These calculated values have been blurred a little, so none is exact

| Compound | Symmetry | Case | Theory | Remark | Result |
|---|---|---|---|---|---|
| θ-Al2O3 | - | nitrogen substitutional on oxygen neighboring a nitrogen substitutional on oxygen (N_O–N_O) | approximate HSE06 | - | complex binding energy (positive if bound) for N_O[+] + N_O[2+] ⇌ (N_O–N_O)[3+] 2.73 eV |
| 4H-SiC | - | arsenic substitutional on silicon neighboring a chlorine substitutional on carbon (As_Si–Cl_C) | approximate HSE06 | - | complex binding energy (positive if bound) for As_Si[+] + Cl_C[-] ⇌ (As_Si–Cl_C)[0] 1.51 eV |
| c-Si | - | vacancy neighboring a hydrogen interstitial (V_Si–H_i) | approximate HSE06 | - | complex binding energy (positive if bound) for V_Si[0] + H_i[-] ⇌ (V_Si–H_i)[-] 2.63 eV |
| CuAu-I ordered In0.5Ga0.5As | - | silicon substitutional on indium neighboring a zinc substitutional on gallium (Si_In–Zn_Ga), ordered alloy phase | approximate HSE06 | - | complex binding energy (positive if bound) for E_F at midgap 0.49 eV |
| m-ZrO2 | - | niobium substitutional on zirconium neighboring a silicon substitutional on zirconium (Nb_Zr–Si_Zr) | approximate HSE06 | - | complex binding energy (positive if bound) for Nb_Zr[+] + Si_Zr[+] ⇌ (Nb_Zr–Si_Zr)[2+] -0.02 eV |
| A-La2O3 | - | aluminum substitutional on lanthanum neighboring a lanthanum vacancy (Al_La–V_La) | approximate HSE06 | Al_La–v_La can rearrange into a lower defect | complex binding energy (positive if bound) for Al_La[0] + V_La[3-] ⇌ (Al_La–V_La)[3-] 0.28 eV |
| zircon-type HfSiO4 | - | yttrium substitutional on hafnium neighboring a hydrogen interstitial (Y_Hf–H_i) | approximate HSE06 | - | complex binding energy (positive if bound) for neutral pair from neutral constituents 5.59 eV |
| wurtzite AlN | P63mc | Mg on Al's site next to interstitial H | approximate HSE06 | - | complex binding energy (positive if bound) for Mg_Al[-] + H_i[+] ⇌ (Mg_Al–H_i)[0] 0.92 eV |
| low quartz (SiO2) | - | aluminum substitutional on silicon neighboring a carbon substitutional on silicon (Al_Si–C_Si) | approximate HSE06 | - | complex binding energy (positive if bound) for Al_Si[-] + C_Si[0] ⇌ (Al_Si–C_Si)[-] 0.58 eV |
| cubic diamond (C) | - | sulfur-vacancy complex (S_C–V_C) | approximate HSE06 | - | complex binding energy (positive if bound) for E_F at the VBM 3.53 eV |
| bixbyite In2O3 | Ia-3 | tin substitutional on indium neighboring a zinc substitutional on indium (Sn_In–Zn_In) | approximate HSE06 | - | complex binding energy (positive if bound) for Sn_In[+] + Zn_In[-] ⇌ (Sn_In–Zn_In)[0] 0.44 eV |
| monoclinic Ga2O3 | - | germanium substitutional on gallium neighboring a titanium substitutional on gallium (Ge_Ga–Ti_Ga) | approximate HSE06 | - | complex binding energy (positive if bound) for neutral pair from neutral constituents 0.3 eV |
| ZrSiO4 | I41/amd | aluminum substitutional on silicon neighboring a nitrogen substitutional on oxygen (Al_Si–N_O) | approximate HSE06 | the host may rearrange around N_O(+4) | complex binding energy (positive if bound) for Al_Si[-] + N_O[4+] ⇌ (Al_Si–N_O)[3+] 4.1 eV |
| hexagonal BN | - | boron-on-nitrogen antisite defect neighboring a carbon substitutional on nitrogen (B_N–C_N) | approximate HSE06 | B_N–C_N(-3) may not be converged | complex binding energy (positive if bound) for B_N[2-] + C_N[-] ⇌ (B_N–C_N)[3-] -1.9 eV |
| monoclinic HfO2 | - | nitrogen substitutional on oxygen neighboring a scandium substitutional on hafnium (N_O–Sc_Hf) | approximate HSE06 | - | complex binding energy (positive if bound) for N_O[2+] + Sc_Hf[-] ⇌ (N_O–Sc_Hf)[+] 1.1 eV |
| rhombohedral AlLaO3 | R-3c | calcium substitutional on lanthanum neighboring an aluminum vacancy (Ca_La–V_Al) | approximate HSE06 | the host may rearrange around Ca_La–v_Al(0) | complex binding energy (positive if bound) for neutral pair from neutral constituents 2.21 eV |
| α-quartz GeO2 | P3121 | nitrogen substitutional on oxygen neighboring an yttrium substitutional on germanium (N_O–Y_Ge) | approximate HSE06 | N_O–Y_Ge can rearrange into a lower defect; Y_Ge can rearrange into a lower defect | complex binding energy (positive if bound) for neutral pair from neutral constituents 1.77 eV |
| ZnGaInO4 | P2/m | magnesium substitutional on zinc neighboring an oxygen vacancy (Mg_Zn–V_O), ordered alloy phase | approximate HSE06 | - | complex binding energy (positive if bound) for E_F at the VBM -0.68 eV |
| zinc-blende InP | - | oxygen substitutional on phosphorus neighboring a tin substitutional on indium (O_P–Sn_In) | approximate HSE06 | - | complex binding energy (positive if bound) for O_P[+] + Sn_In[+] ⇌ (O_P–Sn_In)[2+] -0.16 eV |
| diamond-cubic Ge | - | nitrogen-vacancy complex (N_Ge–V_Ge) | approximate HSE06 | - | complex binding energy (positive if bound) for N_Ge[0] + V_Ge[2-] ⇌ (N_Ge–V_Ge)[2-] 1.69 eV |
| B1 MgO | - | scandium substitutional on magnesium neighboring a hydrogen interstitial (Sc_Mg–H_i) | approximate HSE06 | - | complex binding energy (positive if bound) for E_F at the VBM -0.71 eV |
| cubic GaAs | - | boron substitutional on gallium neighboring a tellurium substitutional on arsenic (B_Ga–Te_As) | approximate HSE06 | - | complex binding energy (positive if bound) for E_F at midgap 0.46 eV |
| CaF2 | Fm-3m | O on F's site next to O on F's site | approximate HSE06 | the host may rearrange around O_F(+1) | complex binding energy (positive if bound) for O_F[+] + O_F[+] ⇌ (O_F–O_F)[2+] 3.77 eV |
| 2H-MoS2 | P63/mmc | F on S's site next to P on S's site | approximate HSE06 | - | complex binding energy (positive if bound) for neutral pair from neutral constituents 1.52 eV |
| beta-Si3N4 | - | silicon vacancy neighboring an oxygen interstitial (V_Si–O_i) | approximate HSE06 | v_Si–O_i(0) can rearrange into a lower defect; v_Si–O_i can rearrange into a lower defect; v_Si can rearrange into a lower defect | complex binding energy (positive if bound) for V_Si[0] + O_i[0] ⇌ (V_Si–O_i)[0] 2.48 eV |
| HfZrO4 | Pc | Ta on Hf's site next to Y on Zr's site, an ordered alloy | approximate HSE06 | some electrons of Ta_Hf–Y_Zr(-4) may be the host's own; some electrons of Ta_Hf(-3) may be the host's own | complex binding energy (positive if bound) for Ta_Hf[3-] + Y_Zr[-] ⇌ (Ta_Hf–Y_Zr)[4-] 0.22 eV |
| C-type Y2O3 | - | calcium substitutional on yttrium neighboring a hydrogen interstitial (Ca_Y–H_i) | approximate HSE06 | - | complex binding energy (positive if bound) for Ca_Y[0] + H_i[+] ⇌ (Ca_Y–H_i)[+] 0.19 eV |
| zinc-blende GaP | - | cadmium substitutional on gallium neighboring a magnesium substitutional on gallium (Cd_Ga–Mg_Ga) | approximate HSE06 | - | complex binding energy (positive if bound) for Cd_Ga[-] + Mg_Ga[-] ⇌ (Cd_Ga–Mg_Ga)[2-] -0.26 eV |